Estimates, from a fitted model

# ML-estimated shear modulus [gigapascals]; ML-estimated thermal conductivity [W m⁻¹ K⁻¹]; ML-estimated Debye temperature [K]
Mg₂S 27.2 37.9 438
C0.75N0.25 34.5 36.4 520
NaAl₇Co₃Ge₂O₁₈ 69 4.21 640
Hf₀.₉₈Te₀.₀₂O₂ 104 6.9 471
Co₀.₉₄Ge₀.₀₆ 76 42.1 434
ZrFe 65 45.9 391
Al₁.₂P₂.₈ 56 6.5 510
HgCoF3 28.2 1.99 268
GaZrB 110 33.3 532
YCoAsO (P4/nmm) 56 6.6 362
Ti₀.₉₅Au₀.₀₅C₀.₉₈ 185 32.3 854
C₁₁Br₉Te (P2₁/c) 5.0 1.72 149
CaIr 38.9 40.0 231
Ba6Ho2Sn4S17 24.5 0.77 249
iron(III) iodide (FeI₃) 7.8 1.11 120
Er₀.₉₇Tm₀.₀₃ 28.5 9.5 189